All values below are estimates from a machine-learned model of what the named method would give, not calculations or measurements. Some random noise has been added.

Applied to Sb occupying one Si site at the interface between WP2 and Si(111) (remark: an idealized interface), ML-estimated DFT (r2SCAN) gives the dopant segregation energy (positive if the dopant prefers the semiconductor interior to every interface site) as -0.56 eV.
The ML-estimated DFT (r2SCAN) number for the interfacial dopant segregation energy of a single O interstitial at the interface between Sc5Si3 and Si(111) (remark: an idealized interface) is -0.7 eV.
The value we adopt for the ML-estimated DFT (r2SCAN) interface segregation energy (referenced to the dopant inside the semiconductor, negative if the best interface site attracts it) of Au at an interstitial site in the interfacial region of Pd3Pb/SiGe(001) (remark: an idealized interface) is -2.77 eV.
Density functional theory with ML-estimated DFT (r2SCAN) puts the interfacial segregation energy (energy at the preferred interface site, taking the semiconductor interior as zero) for Fe at an interstitial site at the buried interface of ScRh3 (relaxed from COD 2310176)-covered Si(001) (remark: an idealized interface) at about -2.3 eV.
